ML-r2SCAN+rVV10 predicts that Tl2BePbSe4 (I-42m) has a direction-averaged phonon thermal conductivity of the isotopically pure crystal at 300 K from the Boltzmann transport equation with r2SCAN of 0.5 W m⁻¹ K⁻¹.

an ML model of the study of a defect (r2SCAN+rVV10, against HSE06's band edges) gives a Hᵢ center in As1 In8 P7 (Pm) (remark: further charges may be stable) a defect formation enthalpy at mid-gap E_F under the growth conditions most favourable to the defect of 1.6 eV.

ML-DD-RSH-CAM predicts that a C_P center in P10 Zn7 (Fdd2) (remark: further charges may be stable) has a transition level ε(-1/0) measured from the VBM of 0.3 eV.

ML-HSE06+SOC predicts that the interface of Al₀.₅Ga₀.₅N with In₀.₁₂₅Ga₀.₈₇₅N, strained to Al₀.₁₈₇₅Ga₀.₈₁₂₅N (101̄0) (remark: this method failed a lab check) has an E_v(first layer) - E_v(second layer) of -0.5 eV.

ML-r2SCAN+rVV10 with HSE06 band edges predicts that the Ag(111)–Mg-terminated cubic perovskite-type KMgF₃(001) interface has an electron injection barrier of 4.7 eV.

ML-r2SCAN+U predicts that Co1 Ni1 O5 Sn1 (P3̄m1) has a shear modulus G of 60 GPa.

ML-RPBE predicts that the (010) surface of Ba3CuGe3 (Imm2) has an E_ads(H) from RPBE of -0.3 eV.

ML-r2SCAN predicts that a Cu2 Y3(110) slab (I4/mmm) has a workfunction of 3.2 eV.

ML-HSE06 gives interstitial O in Zn6O5 (P-1) (remark: further charges may be stable) a transition level ε(0/+1) measured from the VBM of 0.3 eV.

ML-r2SCAN gives a Ga2 Pt4 Sc1 Y1(112̄0) slab (P6̄m2) a specific surface energy of 1.5 J m⁻².

ML-HSE06+SOC gives In0.4375Ga0.5625As0.1875P0.8125/In0.625Al0.375P on InP(001) (remark: this method failed a lab check) an E_c(second layer) - E_c(first layer) of 0.4 eV.

ML-PBEsol gives Ti8Si4ZnN3 (P-3m1) a bulk modulus B_0 of 170 GPa.

ML-HSE06+SOC predicts that the interface of In₀.₈₇₅Ga₀.₁₂₅As with In₀.₃₁₂₅Al₀.₆₈₇₅Sb, strained to Al₀.₃₁₂₅Ga₀.₆₈₇₅Sb (001) (remark: this method failed a lab check) has an E_v(first layer) - E_v(second layer) of -0.4 eV.

ML-HSE06 gives Y3TiO6 (R-3) a predicted band-gap energy of 2.4 eV.

ML-r2SCAN+rVV10 gives a-Hf₃₉H₆₁ (ρ = 2.042 g/cm³) (remark: a learned potential made the glass) a Young's modulus of elasticity of 139 GPa.

ML-r2SCAN+rVV10 with HSE06 band edges predicts that P63/mmc Ti(0001) on Pnma CaTiO3(100) (remark: this method failed a lab check) has an electron injection barrier of 0.1 eV.

ML-r2SCAN+rVV10 with HSE06 band edges predicts that Pnma YAlO3(100) on Fd-3m Si(111), fit 3 has an E_v(film) - E_v(substrate) of -4.5 eV.

ML-r2SCAN+rVV10 gives amorphous 88.3SiO₂·11.7P₂O₅ (remark: a learned potential made the glass) a formation energy E_f of -2.8 eV/atom.

ML-r2SCAN predicts that the (10-10) surface of KAuH6 (R-3m) (from the bulk band edges) has a VBM depth below vacuum of 6.2 eV.

ML-r2SCAN with HSE06 band edges gives ScRu on GaN(000-1) (remark: this method failed a lab check) an electron injection barrier of 0.7 eV.

ML-r2SCAN predicts that a neutral V_Ir center in Ir2 La1 (Fd3̄m) (Ir-rich growth conditions) has a formation enthalpy of 2.2 eV.

ML-HSE06 gives a Ti_Si center in gamma-Mg₂SiO₄ (remark: further charges may be stable) a transition level ε(-1/0) measured from the VBM of 5.7 eV.

ML-HSE06+SOC predicts that the interface of Al₀.₃₁₂₅Ga₀.₆₈₇₅As₀.₉₃₇₅P₀.₀₆₂₅ with Si₀.₃₄₃₇₅Ge₀.₆₅₆₂₅, strained to Si (001) (remark: this method failed a lab check) has an E_c(second layer) - E_c(first layer) of -0.2 eV.

ML-r2SCAN gives Gd5TiAl3 (P63/mcm) a predicted band-gap energy of 0.0 eV.